ML estimates for materials that may not exist.

NaLiYMoH6 [P-1, #2]
functional: ML-r2SCAN
m_e*: 1.85 m_e

Cs3Li3Zn2C5N10 [P1, #1]
functional: ML-r2SCAN
m_e*: 0.93 m_e

K7Na7Br3Cl3O4 [P-1]
functional: ML-r2SCAN
m_e*: 0.44 m_e

Zr2O(VO4)2 [Cmce]
functional: ML-r2SCAN
m_e*: 1.78 m_e

Se10H6La2O4S2 [P21/c, #14]
functional: ML-r2SCAN+rVV10
m_e*: 1.12 m_e

Ba2SiO4 [Pmmm, #47]
functional: ML-r2SCAN
m_e*: 0.63 m_e

C13H13Br3O3 [P-1, #2]
functional: ML-r2SCAN+rVV10
m_e*: 6.9 m_e

TlHg2AlCl4 [Cmce, #64]
functional: ML-r2SCAN+rVV10
m_e*: 0.46 m_e

PdSiTe3 [C2/m, #12]
functional: ML-r2SCAN+rVV10
m_e*: 0.36 m_e

Sn18H28CoN14O2S2 [P-1, #2]
functional: ML-r2SCAN+rVV10
m_e*: 1.46 m_e

K2OsBr4I2 [C2/m, #12]
functional: ML-r2SCAN+rVV10
m_e*: 6.4 m_e

LaGaO2Se [P4mm, #99]
functional: ML-r2SCAN
m_e*: 0.258 m_e

Cu2HgSnTeS3 [Cm, #8]
functional: ML-HSE06 + spin-orbit coupling
m_e*: 0.097 m_e

Rb2Mg3H8 [C2/m]
functional: ML-r2SCAN
m_e*: 0.55 m_e

Li4Cd4GaB3O12 [C2/c, #15]
functional: ML-r2SCAN
m_e*: 0.46 m_e

KBi(CO3)2 [R-3, #148]
functional: ML-r2SCAN
m_e*: 1.35 m_e

Y3Ga5SiO14 [P21]
functional: ML-r2SCAN
m_e*: 0.43 m_e

YBO3 [P21]
functional: ML-r2SCAN
m_e*: 2.31 m_e

NaMn3Tl2Fe6F27 [I41md, #109]
functional: ML-r2SCAN+U
m_e*: 11.0 m_e

NbTeSBr2 [P-1]
functional: ML-r2SCAN+rVV10
m_e*: 1.33 m_e

FrNaAg2Te2 [P-3m1, #164]
functional: ML-r2SCAN+rVV10
m_e*: 0.104 m_e

In2SiS [I-42d, #122]
functional: ML-r2SCAN+rVV10
m_e*: 0.097 m_e

Tl3PaS4 [Cmmm]
functional: ML-r2SCAN+rVV10
m_e*: 3.8 m_e

SrLaSe2F [P4/nmm, #129]
functional: ML-r2SCAN+rVV10
m_e*: 0.41 m_e

CaPt(PO4)2 [C2/m]
functional: ML-r2SCAN
m_e*: 1.86 m_e

Mg2NbN3 [Cmcm, #63]
functional: ML-r2SCAN
m_e*: 0.48 m_e

Ra2Gd4InBrO8 [C2/m, #12]
functional: ML-r2SCAN
m_e*: 1.04 m_e

Cs3Rb2AuBi2 [R-3m, #166]
functional: ML-r2SCAN+rVV10
m_e*: 0.201 m_e

C13H9Cl2N5O2S [P-1]
functional: ML-r2SCAN+rVV10
m_e*: 7.5 m_e

CuHg2GaTe4 [P-1, #2]
functional: ML-r2SCAN+rVV10
m_e*: 0.066 m_e

Mg9Sc3Co4O24 [P1, #1]
functional: ML-r2SCAN+U
m_e*: 19.7 m_e

Ba7CuFe8As16O44 [Amm2, #38]
functional: ML-r2SCAN+U
m_e*: 14.7 m_e